Estimates, from a fitted model

For each compound: ML-estimated band gap [eV]; ML-estimated coefficient of thermal expansion [10⁻⁶/K]; ML-estimated Debye temperature [K]; ML-estimated polycrystalline shear modulus [GPa]
Na2.97Li0.03SmV2O8, 3.55, 15, 390, 30.6
H₇C₂SN₄F, 4.72, 31, 256, 5.1
Yb0.28VLu0.72O4, 3.62, 4.1, 413, 56
SrB2Te4, 1.52, 17, 174, 13.6
Ag3 S2 Ta1 Te2 [#35], 1.90, 13, 149, 11.3
Si₀.₃₉Te₀.₂Eu₀.₆₁Se₀.₈, 1.42, 14, 206, 22.2
La3AlCuSe7, 2.05, 11, 236, 27.8
Tl₀.₈In₀.₆Sn₀.₄Se₂, 1.48, 11, 151, 13.5
Gd₀.₆Bi₀.₄AlO₃, 4.27, 7.9, 502, 100
Sn0.87Mn0.13O2, 3.41, 4.6, 545, 99
O₀.₈N₁.₂SeS₂Cl₂, 2.46, 30, 166, 5.9
P₂Pd₀.₇Ni₀.₃, 0.51, 9, 446, 68
Mn2 Nd2 O3 Te2, 1.41, 13, 249, 36.8
Sr₂.₉₈Ba₀.₀₂Ag₂Ge₂S₈, 2.67, 14, 261, 23.3
Se₀.₃O₀.₇, 4.30, 31, 218, 11.4
Cs2 O11 V4, 2.10, 17, 290, 21.2
Sr3Ca2GeB4O13, 5.47, 11, 469, 42.9
LiCd₀.₃Be₀.₇As, 1.51, 15, 395, 44.9
MgSi₀.₁₅Ge₀.₈₅O₃, 5.75, 7.8, 672, 86
Sr₂.₅₅Ca₀.₄₅Bi₁.₀₆N₀.₉₇O₀.₀₅, 0.88, 15, 256, 36.5
Bi0.17Y0.83VO4, 3.18, 4.9, 425, 45.7
CsTl₀.₈₄Cl₂.₈₅Br₀.₁₅, 2.42, 33, 129, 6.8
LiMg0.98Al3Zn0.02N4, 4.64, 8, 816, 102
GeS₀.₉Se₀.₁, 1.55, 14, 267, 22.2